## Ca3Be7B6Te2O25 (R3m)
ML-r2SCAN+rVV10 results
predicted band-gap energy: 4.0 eV